These calculated values have been blurred a little, so none is exact

approximate HSE gives Y on Hf's site next to interstitial Cu in monoclinic HfO2 (P21/c) a transition level ε(0/-2) measured from the VBM of 4.98 eV.